AgP3 [Im-3] | ML-r2SCAN | average linear thermal expansion coefficient at room temperature: 12.0 ×10⁻⁶ K⁻¹